Estimated by a model fitted to DFT

Within estimated r²SCAN+rVV10, Nb5Si3(110) [I4/mcm] grown on ScPtSb(110) [F-43m] (remark: this method failed a lab check: work of separation) is found to have a work of separation of 2.88 J/m². Within estimated r²SCAN+rVV10, YSi2(001) [I41/amd] grown on ThTe(111) [Pm-3m] is found to have a work of separation of 2.15 J/m². AuZn(110) [Pm-3m] grown on La2Zr2O7(110) [Fd-3m] was studied in estimated r²SCAN+rVV10 (remark: this method failed a lab check: work of separation), where its work of separation equals 0.81 J/m². Within estimated r²SCAN+rVV10, TaN(10-10) [P-6m2] grown on CaNb2O4(010) [Pbcm] (remark: this method failed a lab check: work of separation) is found to have a work of separation of 1.46 J/m². Within estimated r²SCAN+rVV10, I41/amd Mo2N(001) on Pm-3m Ca3SnO(100) (remark: this method failed a lab check: work of separation) is found to have a work of separation of 1.07 J/m². K(110) [Im-3m] grown on CuAlS2(110) [I-42d] was studied in estimated r²SCAN+rVV10 (remark: this method failed a lab check: work of separation), where its work of separation equals 0.88 J/m². Within estimated r²SCAN+rVV10, Cu3Sn(001) [Pmmn] grown on Be(10-11) [P63/mmc] is found to have a work of separation of 2.24 J/m². Within estimated r²SCAN+rVV10, Mg(0001) [P63/mmc] grown on ScNbO4(010) [P2/c] (remark: this method failed a lab check: work of separation) is found to have a work of separation of 0.74 J/m². Within estimated r²SCAN+rVV10, I41/amd MoB(001) on Fd-3m YRh2(111) is found to have a work of separation of 3.62 J/m². Pm-3m CuAu3(111) on Fm-3m Pt(111) was studied in estimated r²SCAN+rVV10, where its work of separation equals 3.33 J/m². Within estimated r²SCAN+rVV10, Hf(0001) [P63/mmc] grown on LaRhO3(110) [Pnma] (remark: this method failed a lab check: work of separation) is found to have a work of separation of 5.5 J/m². Ru(10-10) [P63/mmc] grown on MoB(001) [I41/amd] was studied in estimated r²SCAN+rVV10, where its work of separation equals 5.32 J/m². Fm-3m TaC(100) on Cmcm CsCuO(100) was studied in estimated r²SCAN+rVV10 (remark: this method failed a lab check: work of separation), where its work of separation equals 1.05 J/m². TaSb2(20-1) [C2/m] grown on HfZrO4(001) [P-1] [baddeleyite (001)] was studied in estimated r²SCAN+rVV10 (remark: this method failed a lab check: work of separation), where its work of separation equals 0.85 J/m². Within estimated r²SCAN+rVV10, Pm-3m SrHg(110) on R-3m RbSmO2(10-14) (remark: this method failed a lab check: work of separation) is found to have a work of separation of 0.66 J/m². Within estimated r²SCAN+rVV10, Pm-3m HoRh(111) on Pnma IrSi(101) is found to have a work of separation of 3.6 J/m². InAs(100) [F-43m] grown on CuInSe2(110) [I-42d] was studied in estimated r²SCAN+rVV10, where its work of separation equals 0.71 J/m². AlAs(100) [F-43m] grown on BiOCl(001) [P4/nmm] was studied in estimated r²SCAN+rVV10, where its work of separation equals 0.66 J/m². Within estimated r²SCAN+rVV10, TiAl3(001) [I4/mmm] grown on Rh2P(110) [Fm-3m] is found to have a work of separation of 3.83 J/m². Nb(110) [Im-3m] grown on GdScO3(001) [Pnma] was studied in estimated r²SCAN+rVV10 (remark: this method failed a lab check: work of separation), where its work of separation equals 2.45 J/m². Pm-3m FeRh(100) on Fm-3m CaO(100) was studied in estimated r²SCAN+rVV10 (remark: this method failed a lab check: work of separation), where its work of separation equals 1.93 J/m². Within estimated r²SCAN+rVV10, Fd-3m Si(100) on P63/mmc SrCuAs(10-10) is found to have a work of separation of 1.46 J/m². Within estimated r²SCAN+rVV10, Sc5Si3(0001) [P63/mcm] grown on CoGa(111) [Pm-3m] is found to have a work of separation of 3.82 J/m². Within estimated r²SCAN+rVV10, SrTl(111) [Pm-3m] grown on Ge(110) [Fd-3m] (remark: this method failed a lab check: work of separation) is found to have a work of separation of 1.64 J/m².